Surrogate-model predictions

With surrogate HSE06, we obtain for the O_Zn-Y_In pair in crystalline InGaZnO4, with Ga and Zn ordered in rows a reaction energy gain for O_Zn(-2) + Y_In(0) → O_Zn–Y_In(-2) of 0.48 eV.

Calculations on the 1NN complex of Be occupying one Hf site with one Y atom in place of a host Hf atom in monoclinic HfO2 with ML-predicted HSE06 yield a binding energy for Be_Hf(+1) + Y_Hf(+1) → Be_Hf–Y_Hf(+2) of 1.32 eV.

Calculations on O on C's site next to interstitial Li in 4H-SiC with estimated HSE06 yield a binding energy evaluated at the valence band's top of -0.86 eV.

With ML-predicted HSE06, we obtain for a complex of substitutional Nb on the Si sublattice and a N_i interstitial in α-quartz SiO2 a fixed-charge binding energy for Nb_Si(+1) + N_i(0) → Nb_Si–N_i(+1) of 0.79 eV.

With estimated HSE06, we obtain for a complex of the Ca_Al substitutional defect and the Be_i defect at nearest-neighbour separation in α-Al2O3 a binding energy (positive if they attract) (Fermi level at mid-gap) of 1.24 eV.

With ML-predicted HSE06, we obtain for a nearest-neighbor pair of a zinc atom at an interstitial site and substitutional carbon on the oxygen sublattice in wurtzite ZnO a Fermi-level-dependent binding energy at mid-gap of 1.26 eV.

With ML-predicted HSE06, we obtain for Ca on Zr's site next to interstitial O in HfZrO4 (Pc) (an ordered alloy) a binding energy (positive if they attract) (Fermi level at the host's own trapped hole's level) of 1.28 eV.